A fitted model's guesses for possibly hypothetical materials (not first-principles results)

crystal, symmetry, case, method, remark, result
Sb2O2(SO4), P21212, -, ML-r2SCAN+rVV10, -, bulk modulus K 30 GPa
CuAu(101) on CuAlO2(01−12) (delafossite structure), -, -, ML-r2SCAN+rVV10, this method failed a lab check, W_sep 1.0 J/m^2
Zn3Ag2Sn, P6_3/m, -, ML-r2SCAN+rVV10, -, estimated E_gap 0.0 eV
K2Ni2Si2O7, C2, -, ML-r2SCAN+U, -, bulk modulus K 59 GPa
Ta4CoC2(010) slab, Cmcm, -, ML-DFT-r2SCAN, -, work function Φ 4.1 eV
NbMnP, C2, "neutral P vacancy (VP), P-rich", ML-DFT-r2SCAN, -, defect formation enthalpy ΔH_f 3.4 eV
interface between Rh(111) and PbWO4(001), -, -, ML-r2SCAN+rVV10 with HSE06 band edges, -, n-type Schottky barrier height 1.8 eV
Lu7LaO12, I2_12_12_1, temperature: 300 K, ML-DFT-r2SCAN, -, lattice thermal conductivity κ_l in the absence of isotopic disorder 9 W/mK
CdBe2Se3, Fdd2, Bi-on-Se substitution (BiSe), "an ML model of the study of a defect (r2SCAN, against HSE06's band edges, with one trapped carrier's self-interaction removed)", further charges may be stable, mid-gap defect formation energy in the most favourable chemical-potential limit 1.8 eV
a-Al0.6Si0.4O1.03N0.44/GaN, -, -, ML-r2SCAN with hybrid band edges, a learned potential made the glass; this method failed a lab check, ΔE_c (Al0.6Si0.4O1.03N0.44 minus GaN) 2.8 eV
strontium yttrium niobate, I4/m, -, ML-DFT-HSE06, -, ε_∞ 4.0
"GaAs(111)A covered by cubic CdSe(111)A, lattice match 3", -, -, ML-r2SCAN+rVV10 with HSE06 band edges, -, VBM of CdSe relative to GaAs -0.9 eV
YIn3 on ZnTe(110), -, -, ML-r2SCAN with HSE06 band edges, this method failed a lab check, n-type Schottky barrier height 0.9 eV
SrZr0.75Ti0.25O3/PbHfO3 on KNbO3(001), -, -, an ML model of a dielectric-dependent hybrid + spin-orbit coupling, this method failed a lab check, VBM of SrZr0.75Ti0.25O3 relative to PbHfO3 -1.0 eV
AlHfBO5, P-1, "Al and B on each other's sites, charge: 0", ML-DFT-r2SCAN, -, formation energy of a pair of neighbouring anti-site defects 1.0 eV
calcium disulphide, Pa-3, -, ML-DFT-HSE06, -, ε_∞ 4.2